A fitted model's guesses for possibly hypothetical materials (not simulated directly):

Calculations on C16H13BrAs2S (P-1, no. 2) with ML-r2SCAN+SOC yield a r2SCAN band gap with spin-orbit coupling of 2.80 eV.

With ML-r2SCAN+SOC, we obtain for C8H12O4S (P2_1, no. 4) a r2SCAN band gap with spin-orbit coupling of 4.47 eV.